Machine-learning estimates for real and hypothetical materials.

When P42/mmc PtS(110) on Pnma SrV2O6(100) is calculated with ML-r2SCAN+rVV10 with HSE06 band edges, the valence offset (film less substrate) is 3.42 eV.
When SrSe(100) (Fm3̄m) covered by ScAlN₂(010) (Pmc2₁) [wurtzite (10-10)] is calculated with ML-r2SCAN+rVV10 with HSE06 band edges, the valence offset (film less substrate) is 0.12 eV.
When HfO₂(101̄) (P2₁/c) covered by KBr(100) (Fm3̄m) is calculated with ML-r2SCAN+rVV10 with HSE06 band edges, the valence offset (film less substrate) is -0.04 eV.
We ran ML-r2SCAN+rVV10 with HSE06 band edges on Si(111) (Fd3̄m) covered by BeO(101̄0) (P6₃mc) and found that its valence offset (film less substrate) is -4.64 eV.
We ran ML-r2SCAN+rVV10 with HSE06 band edges on Cs₂ZrCl₆(110) (Fm3̄m) covered by RbCaF₃(100) (Pm3̄m), lattice match 2 and found that its valence offset (film less substrate) is -0.90 eV.
When YCuO₂(101̄0) (P6₃/mmc) covered by TlSe(211) (I4/mcm) is calculated with ML-r2SCAN+rVV10 with HSE06 band edges, the valence offset (film less substrate) is 0.99 eV.
When Fm-3m NaBr(100) on Pnma GeSe(001) is calculated with ML-r2SCAN+rVV10 with HSE06 band edges, the valence offset (film less substrate) is -2.07 eV.
We ran ML-r2SCAN+rVV10 with HSE06 band edges on SiO₂(101̄1) (P3₂21) covered by Ba₂ZrS₄(001) (I4/mmm), lattice match 3 and found that its valence offset (film less substrate) is 2.37 eV.
When CoAl₂O₄(100) (Fd3̄m) covered by BaZnO₂(011̄2) (P3₁21) is calculated with ML-r2SCAN+rVV10 with HSE06 band edges, the valence offset (film less substrate) is -0.35 eV.
We ran ML-r2SCAN+rVV10 with HSE06 band edges on BN(0001) (P6₃/mmc) covered by SnF₃(111) (Fm3̄m) and found that its valence offset (film less substrate) is -0.73 eV.
We ran ML-r2SCAN+rVV10 with HSE06 band edges on R-3m NaYS2(0001) on P-31m CaSb2O6(10-11) and found that its valence offset (film less substrate) is 3.30 eV.
We ran ML-r2SCAN+rVV10 with HSE06 band edges on BaSnO₃(100) (Pm3̄m) covered by InF₃(0001) (R3̄c) and found that its valence offset (film less substrate) is -3.42 eV.
When InP(110) (F4̄3m) covered by KrF₂(101) (I4/mmm) is calculated with ML-r2SCAN+rVV10 with HSE06 band edges, the valence offset (film less substrate) is -2.30 eV.
When P-3m1 La2O2Se(01-11) on P63mc ZnO(11-20) is calculated with ML-r2SCAN+rVV10 with HSE06 band edges, the valence offset (film less substrate) is 1.20 eV.
We ran ML-r2SCAN+rVV10 with HSE06 band edges on MoTe₂(0001) (P6₃/mmc) covered by ScNiBi(110) (F4̄3m), lattice match 2 and found that its valence offset (film less substrate) is 1.01 eV.
We ran ML-r2SCAN+rVV10 with HSE06 band edges on Al₂TiO₅(010) (Cmcm) covered by CaHBr(001) (P4/nmm) and found that its valence offset (film less substrate) is 1.78 eV.
When CaSe(100) (Fm3̄m) covered by GeS(001) (Pnma) is calculated with ML-r2SCAN+rVV10 with HSE06 band edges, the valence offset (film less substrate) is 0.40 eV.
We ran ML-r2SCAN+rVV10 with HSE06 band edges on I41/amd LuVO4(110) on Fm-3m SrS(100) and found that its valence offset (film less substrate) is -3.15 eV.
When LaCuOS(001) (P4/nmm) covered by CuBSe₂(101) (I4̄2d) is calculated with ML-r2SCAN+rVV10 with HSE06 band edges, the valence offset (film less substrate) is 0.12 eV.
We ran ML-r2SCAN+rVV10 with HSE06 band edges on R-3m Ba2PCl(0001) on P3221 SiO2(10-10) and found that its valence offset (film less substrate) is 5.18 eV.
We ran ML-r2SCAN+rVV10 with HSE06 band edges on TiO₂(101) (I4₁/amd) covered by Bi₂O₃(010) (P2₁/c) and found that its valence offset (film less substrate) is 1.27 eV.
When Ta₃N₅(001) (Cmcm) covered by LaScO₃(100) (Pnma), lattice match 2 is calculated with ML-r2SCAN+rVV10 with HSE06 band edges, the valence offset (film less substrate) is -1.74 eV.
When C2/c YNbO4(010) on Pnnm CaBr2(010) is calculated with ML-r2SCAN+rVV10 with HSE06 band edges, the valence offset (film less substrate) is -1.29 eV.
We ran ML-r2SCAN+rVV10 with HSE06 band edges on RbF(100) (Fm3̄m) covered by Rb₂S₃(010) (Cmc2₁), lattice match 2 and found that its valence offset (film less substrate) is 3.82 eV.